The following values are all machine-learning estimates of the named functional's results, rather than calculations or measurements. Some random noise has been added.

ML-r2SCAN meta-GGA puts the work of separation for the Nb(110)-on-YB-terminated YB2(11-21) (aluminium diboride structure) interface carrying N at an areal density of 10.4 nm^-2 (remark: not checked against measurements) at about 2.7 J m-2.
According to ML-r2SCAN meta-GGA, the impurity-modified work of separation for the Sn(100)/MoB2(10-14) (rhombohedral MoB2 structure) boundary decorated with B at a dose of 8.6e14 cm^-2 (remark: not checked against measurements) equals 1.38 J m-2.
Note that the ML-r2SCAN meta-GGA film-substrate work of separation (including relaxation, with the impurity remaining on the surface where it is more stable) for W(110) in contact with CaF2(111) (fluorite structure) across an interface containing Cr at a coverage of 0.82 ML (remark: not checked against measurements) is 0.79 J m-2.
Checked the ML-r2SCAN meta-GGA work of separation (relaxed, with the impurity staying on whichever surface gives the lower energy) for an interface holding N impurities at 1.3e15 cm⁻² between Mo(110) and B-terminated TiB2(0001) (aluminium diboride structure) (remark: not checked against measurements) and got 2.0 J m-2.
According to ML-r²SCAN+rVV10, the work of separation (relaxed, with the impurity staying on whichever surface gives the lower energy) for an overlayer of Cu3Au(111) on VB(101) (CrB structure) with 8.9e14 O atoms per square centimetre at the buried interface (remark: this method has passed no lab check, and failed one on pairs that react) equals 0.34 J m-2.
For a layer of Cu(111) on a substrate of ZrO2(101) (tetragonal zirconia structure) with 0.17 ML of F sandwiched between them (remark: not checked against measurements), the relaxed separation work (lower of the values for leaving the impurity on the film or on the substrate) at the ML-r2SCAN meta-GGA level of theory is about 0.82 J m-2.
With ML-r2SCAN meta-GGA, the relaxed work of separation (impurity left on the energetically preferred surface) for W(110) deposited over N at 13.4 atoms per nm² on WSi2(110) (molybdenum disilicide structure) (remark: not checked against measurements) is 2.1 J m-2.
ML-r²SCAN+rVV10 puts the work of adhesion (energy per area to part the interface into relaxed surfaces, leaving the impurity where the energy is lower) for Al(111) on Nb-terminated NbB2(0001) (aluminium diboride structure) with a sheet density of 1.4e15 S atoms per cm² between them (remark: this method has passed no lab check, and failed one on pairs that react) at 1.4 J m-2.
Within the ML-r²SCAN+rVV10 approximation, the relaxed adhesion energy (work per area to split the interface, minimized over which surface keeps the impurity) for Pt(001) on HfSiO4(100) (zircon structure) with O at 1/3 monolayer coverage trapped beneath the film (remark: this method failed a lab check: a work of adhesion's change between two substrates) takes the value 1.33 J m-2.
Result for PdCoO2(01-12) (delafossite structure) covered first with 1.3e15 S atoms per square centimetre and then with Ru(0001) (remark: this method has passed no lab check, and failed one on pairs that react), ML-r²SCAN+rVV10 level, film-substrate work of separation (including relaxation, with the impurity remaining on the surface where it is more stable): 0.7 J m-2.
ML-r²SCAN+rVV10 work of adhesion (energy per area to part the interface into relaxed surfaces, leaving the impurity where the energy is lower) for the Sn(100)/NbN(001) (rock salt structure) stack with 1.30 ML of H between the layers (remark: this method has passed no lab check, and failed one on pairs that react): 0.9 J m-2.
The short answer is that the ML-r²SCAN+rVV10 relaxed separation energy per unit area for Ru(0001) on TaB(111) (CrB structure) with F at a coverage of 0.20 ML where the two meet (remark: this method has passed no lab check, and failed one on pairs that react) is 2.6 J m-2.
In the ML-r²SCAN+rVV10 description of an overlayer of Tl(0001) on W2C(111) (ζ-Fe2N structure) with 13.6 atoms/nm² of Mg at the buried interface (remark: this method has passed no lab check, and failed one on pairs that react), the relaxed work of separation is about 1.6 J m-2.
Question: For Cu(001) on MoB(112) (α-MoB structure) with F at an areal density of 5.2 nm^-2 between them (remark: not checked against measurements), what is the film-substrate work of separation (including relaxation, with the impurity remaining on the surface where it is more stable) in ML-r2SCAN meta-GGA? Answer: 1.38 J m-2.
The ML-r2SCAN meta-GGA prediction for the relaxed separation energy per unit area of In(101) on B-terminated MgB2(0001) (aluminium diboride structure) with 0.75 ML of Zr where the two meet (remark: not checked against measurements) is about 2.6 J m-2.
